Learned estimates of DFT results for known or invented materials.

Within ML-r²SCAN with hybrid band edges, the a-Hf$_{0.6}$Zr$_{0.4}$O$_2$/GaN insulator-semiconductor interface (remark: a learned potential made the glass; this method failed a lab check) is found to have an electron tunneling barrier of 1.61 eV.
VPtKO$_4$ (P4$_2$/mnm) was studied in ML-r²SCAN+rVV10, where its estimated electronic band gap equals 1.79 eV.
Within ML-r²SCAN, the (110) surface of Hf10Co5Ir9Pd6 (Cmme) is found to have a specific surface energy of 2.36 J m-2.
Zn0.5Cd0.5Se0.125Te0.875/In0.5Al0.5Sb on In0.0625Al0.9375Sb(001) was studied in ML-HSE06 + SOC (remark: this method failed a lab check), where its conduction-band offset (In$_{0.5}$Al$_{0.5}$Sb minus Zn$_{0.5}$Cd$_{0.5}$Se$_{0.125}$Te$_{0.875}$) equals 0.25 eV.
Within ML-r²SCAN, the (110) surface of Hf2ZrGe3 (Pnma) is found to have a specific surface energy of 1.40 J m-2.
amorphous Ga41In33Si26 oxide was studied in ML-r²SCAN+rVV10 (remark: a learned potential made the glass), where its formation energy E$_f$ equals -2.20 eV atom⁻¹.
Within ML-r²SCAN, SnTi$_{11}$O$_{24}$ (P6$_3$/mcm) is found to have an average LTC at room temperature excluding isotope scattering, from r2SCAN Boltzmann transport calculations of 2.65 W/(m·K).
Within ML-r²SCAN+U, ZrNiO3 (Cc) (remark: without LO-TO splitting) is found to have an ω$_{max}$(Γ) of 721 cm^-1.
Within ML-r²SCAN, the (101) surface of Ag$_7$Li$_8$RbTe$_8$ (I4/mcm) is found to have a valence band maximum below the vacuum level of 4.31 eV.
Ba$_7$TiLa$_6$O$_{18}$ (R$\bar{3}$) was studied in ML-r²SCAN, where its G equals 37.3 GPa.
Within ML-r²SCAN+rVV10, monolayer SnSe on TaC(100) is found to have an unrelaxed interfacial cleavage energy of 0.85 J m-2.
Within ML-r²SCAN, Co$_2$CaC$_2$ (I4/mmm) is found to have an average linear thermal expansion coefficient at room temperature of 8.2 ppm/°C.
the amorphous SiO$_2$/HfO$_2$ interface modified by an oxide layer of 75 at.% Na and 25 at.% Rb on a cation basis was studied in ML-r²SCAN (remark: a learned potential made the glass; this method failed a lab check; the HfO2 is largely crystalline), where its V$_t$ shift equals -1.846 V.
Within ML-r²SCAN, the (0001) surface of Ca$_4$Sb$_2$O$_9$ (P$\bar{3}$c1) is found to have a specific surface energy of 0.93 J m-2.
Within an ML model of the study of adsorption in HSE06+D4 (starting from r²SCAN's structures), the (100) surface of CoGe (C2/m) is found to have a HSE06-D4 E$_{ad}$ of N of 0.31 eV.
Ni$_3$Cr$_2$NaP$_3$S$_{12}$ (I4/mcm) was studied in ML-r²SCAN, where its estimated electronic band gap equals 0.88 eV.
Within ML-r²SCAN, a-Co$_{0.63}$Fe$_{0.16}$Nb$_{0.13}$B$_{0.08}$ (remark: a learned potential made the glass) is found to have a density of 8.50 g/cc.
The (102) surface of Rh$_3$Ga$_2$AlSc$_6$O$_{18}$ (P2$_1$2$_1$2) (from the bulk band edges) was studied in ML-HSE, where its valence band maximum below the vacuum level equals 6.15 eV.
CsTlSiS3 (P-1) was studied in ML-r²SCAN+rVV10, where its hole eff. mass equals 1.88 m_0.
Within ML-GGA-PBEsol, Ge4MoS5 (P-6m2) is found to have a ΔE$_f$ of -0.34 eV atom⁻¹.
Within ML-r²SCAN, a crystalline NbW/a-Al$_2$O$_3$ gate stack, with 2 O/nm² at the interface (remark: a learned potential made the glass; this method failed a lab check) is found to have a Φ$_m$,eff of 4.13 eV.
Within ML-r²SCAN, InCu$_2$SmO$_5$ (P2$_1$/m) (remark: 4f levels left out) is found to have an estimated electronic band gap of 0.95 eV.
Within ML-r²SCAN+rVV10 with HSE06 band edges, ML InSe supported on Sc(10$\bar{1}$0) (remark: this method failed a lab check) is found to have an electron injection barrier of 0.94 eV.
non-crystalline Ti$_{0.66}$Hf$_{0.34}$O$_2$ was studied in ML-r²SCAN+rVV10 (remark: a learned potential made the glass), where its Young's modulus (Y) equals 132 GPa.